Estimated by a model fitted to DFT

formula; theory; remark; result
cubic LiBr(110)/bixbyite Gd2O3(110) interface; ML-estimated r²SCAN+rVV10; -; work of separation per unit area 0.88 J/m2
orthorhombic BaPd(010)/Cu3Au-type NbIr3(110) interface; ML-estimated r²SCAN+rVV10; -; work of separation per unit area 2.39 J/m2
monoclinic Pt6Si5(001)/cubic LaTe(100) interface; ML-estimated r²SCAN+rVV10; -; work of separation per unit area 1.93 J/m2
rock-salt NbN(100)/tetragonal Mo2N(101) interface; ML-estimated r²SCAN+rVV10; -; work of separation per unit area 3.69 J/m2
face-centered cubic Au(100)/L12-ordered CuAu3(110) interface; ML-estimated r²SCAN+rVV10; -; work of separation per unit area 2.6 J/m2
B35 CoSn(10-10)/cubic Ge(111) interface; ML-estimated r²SCAN+rVV10; this method failed a lab check: work of separation; work of separation per unit area 2.06 J/m2
tetragonal CuAu(101)/rhombohedral TlSbTe2(11-20) interface; ML-estimated r²SCAN+rVV10; this method failed a lab check: work of separation; work of separation per unit area 1.03 J/m2
cubic Yb(111)/Cu3Au-type VIr3(100) interface; ML-estimated r²SCAN+rVV10; -; work of separation per unit area 3.32 J/m2
orthorhombic Ag3Sn(100)/hexagonal BN(0001) interface; ML-estimated r²SCAN+rVV10; this method failed a lab check: work of separation; work of separation per unit area 0.42 J/m2
orthorhombic FeAl3Si2(001)/anti-ThCr2Si2-type Gd2BiO2(001) interface; ML-estimated r²SCAN+rVV10; -; work of separation per unit area 2.28 J/m2
H-phase Ti2AlN(0001)/inverse perovskite Ti3InN(100) interface; ML-estimated r²SCAN+rVV10; -; work of separation per unit area 3.96 J/m2
Pb(001)/Ti-terminated Ti3AlC2(0001) (312 MAX structure) stack; ML-estimated r²SCAN+rVV10; this method has passed no lab check, and failed one on pairs that react; interface separation energy 2.47 J/m2